Compound	Symmetry	Theory	Real part of the complex refractive index at 589 nm
C13H13NaN2O2Se	P-1	ML-r2SCAN+rVV10 shifted to the HSE06 gap	1.9
Mg2H8Br3KHfO	P-1	ML-r2SCAN+rVV10 shifted to the HSE06 gap	1.8
MgHPO3·6H2O	R3	ML-r2SCAN+rVV10 shifted to the HSE06 gap	1.5
C12H16Cl2N2	P2_1/c	ML-r2SCAN+rVV10 shifted to the HSE06 gap	1.8
K2GaBiS4	I-4	ML-r2SCAN shifted to the HSE06 gap	2.5
potassium lithium bismuth bromide (K2LiBiBr6)	R3	ML-r2SCAN+rVV10 shifted to the HSE06 gap	2.0
potassium mercury bromide (K4HgBr6)	P4/mnc	ML-r2SCAN+rVV10 shifted to the HSE06 gap	1.8
aluminum fluoride (AlF4)	P2_12_12_1	ML-r2SCAN+U shifted to the HSE06 gap	1.4
potassium uranium gadolinium oxide (K2UGd2O7)	C2/c	ML-r2SCAN shifted to the HSE06 gap	1.9
lanthanum manganese gallium oxide (La2MnGaO6)	P2_1/c	ML-r2SCAN+U shifted to the HSE06 gap	2.2
YAgSnBi4Se3S6	P-1	ML-r2SCAN shifted to the HSE06 gap with spin–orbit coupling	4.4
Ga12Sn2Te5Se15	C2	ML-r2SCAN+rVV10 shifted to the HSE06 gap	3.2
cesium strontium chloride (CsSrCl3)	R3m	ML-r2SCAN+rVV10 shifted to the HSE06 gap	1.6
Ca3AcUAs4N	P-4	ML-r2SCAN shifted to the HSE06 gap	3.8
SrMnBP2O8(OH)2	C2/c	ML-r2SCAN+U shifted to the HSE06 gap	1.7
cesium tin sulfide (Cs2Sn2S5)	C2/c	ML-r2SCAN+rVV10 shifted to the HSE06 gap	2.3
Sr2CuIrO6	I4/m	ML-r2SCAN shifted to the HSE06 gap	3.9
SrMgSiO4	P63	ML-r2SCAN shifted to the HSE06 gap	1.6
TiTaVO6	P42nm	ML-r2SCAN+U shifted to the HSE06 gap	2.4
Rb2AuAsS4	P2_1/m	ML-r2SCAN+rVV10 shifted to the HSE06 gap	2.4
rubidium sodium bromide (Rb4NaBr5)	R3	ML-r2SCAN+rVV10 shifted to the HSE06 gap	1.6
strontium sodium aluminum fluoride (SrNaAlF6)	P-31c	ML-r2SCAN shifted to the HSE06 gap	1.4
Th4AuC4Br3	Amm2	ML-r2SCAN shifted to the HSE06 gap	3.1
lanthanum samarium manganese oxide (LaSmMn4O10)	Pbam	ML-r2SCAN+U shifted to the HSE06 gap	2.6